Estimates, from a fitted model

For each compound: ML-estimated formation enthalpy [eV/at.]; ML-estimated bulk modulus B [GPa]
LiF2 is -1.97 33.6
Sr0.15Ca0.85Co2 is -0.01 85
CLa2N2S2 is -1.65 71
DyHo is -0.07 41.1
P4/nmm HoBrO is -3.29 47.4
W2CoC2 is -0.07 326
LiReSe4 is -0.52 28.8
ZrTl2F6 is -3.03 24.5
LaBiO3 is -2.50 74
ScIO is -2.81 39.8
CsTlCl4 is -1.36 10.4
SiNiAg2S4 is -0.48 60
ErOF is -4.23 145
As0.14P0.86 is -0.03 28.1
In2Ir is -0.27 123
CeB5.89Ga0.31 is -0.55 177
Co5.02Ta7.98 is -0.18 236
Sr3TaP3O is -1.60 50
AlS is -1.22 31.9
SrLaO3 is -3.24 97
CsAgSe is -0.83 21.5
Mn2Gd2O7 is -2.88 203
LiAuCl4 is -0.92 16.6
C5Ge3 is 0.25 223